Output of a DFT surrogate for known or invented materials (not calculations)

a-Si₀.₉₁Na₀.₀₉Ox by ML-r2SCAN+rVV10 (remark: a learned potential made the glass) => formation energy -2.95 eV/atom
a-Ga₀.₇Zr₀.₃O₁.₆₅ by ML-r2SCAN+rVV10 (remark: a learned potential made the glass) => formation energy -2.54 eV/atom
Fe₀.₆B₀.₂₄Cr₀.₁₆ metallic glass by ML-r2SCAN (remark: a learned potential made the glass) => formation energy 0.09 eV/atom
amorphous silicon aluminum oxynitride (Si₀.₆₃Al₀.₃₇O₀.₆₅₇N₀.₇₇₂) by ML-r2SCAN+rVV10 (remark: a learned potential made the glass) => formation energy -1.96 eV/atom
a-SnSiHfOx (Sn:Si:Hf = 63:23:14) by ML-r2SCAN+rVV10 (remark: a learned potential made the glass) => formation energy -2.25 eV/atom
amorphous La57Ca43 oxynitride with 38% N by ML-r2SCAN+rVV10 (remark: a learned potential made the glass) => formation energy -2.42 eV/atom
a-C₀.₇₁Ba₀.₂₆Ir₀.₀₃ (2.743 g/cm3) by ML-r2SCAN+rVV10 (remark: a learned potential made the glass) => formation energy -0.11 eV/atom
La₀.₄₇Fe₀.₄₆P₀.₀₇ metallic glass by ML-r2SCAN (remark: a learned potential made the glass) => formation energy -0.03 eV/atom